Rough figures, taken from calculations and perturbed at random

Task: estimate the approximate HSE06 result for substitutional Ge on the Al sublattice next to substitutional Y on the Al sublattice in wurtzite AlN (remark: the host may rearrange around Ge_Al–Y_Al(-1); the host may rearrange around Ge_Al–Y_Al(-2); some electrons of Ge_Al–Y_Al(-2) may be the host's own; a lower state of Ge_Al–Y_Al(-2) may be missing).
Answer: transition level for -1/-2 relative to the VBM 5.41 eV

Q: What does approximate HSE06 give for one C atom in place of a host O atom paired with a single N atom replacing O at nearest-neighbour distance in HfZrO4 (space group Pc) (an ordered alloy) (remark: a level of C_O–N_O may be missing)?
A: The E(+3/+1) − E_VBM is 2.38 eV.

Q: What does approximate HSE06 give for a Ba_Hf substitution next to a Nb_Hf substitution in monoclinic HfO2 (remark: the host may rearrange around Ba_Hf–Nb_Hf(+2); a lower state of Ba_Hf–Nb_Hf(+2) may be missing; the host may rearrange around Ba_Hf–Nb_Hf(+1))?
A: The thermodynamic +2/+1 level above the valence band is 1.04 eV.

Q: What does approximate HSE06 give for Li substituting for Ga adjacent to the B_Ga substitutional defect in wurtzite GaN (space group P63mc) (remark: the host may rearrange around B_Ga–Li_Ga(+1))?
A: The +1/0 charge-state transition energy above the VBM is 0.59 eV.

Task: estimate the approximate HSE06 result for the 1NN complex of Cl on the O sublattice with a vacancy left by a missing O atom in sapphire (Al2O3).
Answer: thermodynamic charge transition level (+3/+2) from the valence band 3.65 eV

Task: estimate the approximate HSE06 result for a complex of B at a C site and substitutional O on the C sublattice in 4H-SiC (space group P63mc).
Answer: position of the +1/0 level above the VBM 2.69 eV

Task: estimate the approximate HSE06 result for a nearest-neighbor pair of S substituting for O and Fe at a Ga site in β-Ga2O3 (remark: Fe_Ga–S_O(+5) may not be converged; Fe_Ga–S_O(+4) may not be converged; the host may rearrange around Fe_Ga–S_O(+5)).
Answer: transition level above valence band (+5/+4) 0.71 eV

Q: What does approximate HSE06 give for Si replacing a Zr atom in m-ZrO2 (remark: some electrons of Si_Zr(-2) may be the host's own)?
A: The transition level above valence band (-1/-2) is 5.38 eV.